# Learned estimates of DFT results for known or invented materials (not simulated directly)

ML-r²SCAN+rVV10 predicts that triclinic C22H36IrN6O12 (space group P-1) has a CB1–CB2 separation within the CBM spin channel of 1.1 eV.
ML-r²SCAN+U gives triclinic Ce3ThO8 (space group P-1) a CB1–CB2 separation within the CBM spin channel of 0.0 eV.
ML-DFT-r2SCAN gives monoclinic NaU2TlO7 (space group P21/c) a CB1–CB2 separation within the CBM spin channel of 0.0 eV.
ML-r²SCAN+U predicts that Li3Ni2F7 (space group Cmc21) has a CB1–CB2 separation within the CBM spin channel of 0.0 eV.
ML-r²SCAN+U predicts that MnF(TeF4) (space group C2/c) has a CB1–CB2 separation within the CBM spin channel of 0.3 eV.
ML-r²SCAN+rVV10 predicts that O16H14FeP6S4 (space group P-1) has a CB1–CB2 separation within the CBM spin channel of 0.1 eV.
ML-r²SCAN+U+rVV10 predicts that tetragonal FeGeF7 (space group P42/mmc) has a CB1–CB2 separation within the CBM spin channel of 0.0 eV.
ML-r²SCAN+rVV10 predicts that C4H5GdN2O7Se (space group P21/c) has a CB1–CB2 separation within the CBM spin channel of 0.0 eV.
ML-r²SCAN+rVV10 gives monoclinic I8H6Cl4CuN4 (space group P21/c) a CB1–CB2 separation within the CBM spin channel of 0.0 eV.
ML-r²SCAN+U predicts that triclinic V2Si4O11 (space group P-1) has a CB1–CB2 separation within the CBM spin channel of 0.0 eV.
ML-r²SCAN+rVV10 gives trigonal Cs2CeGdSe4 (space group P-3m1) a CB1–CB2 separation within the CBM spin channel of 0.0 eV.
ML-DFT-r2SCAN gives LiSr2Co2N3 (space group C2/c) a CB1–CB2 separation within the CBM spin channel of 0.1 eV.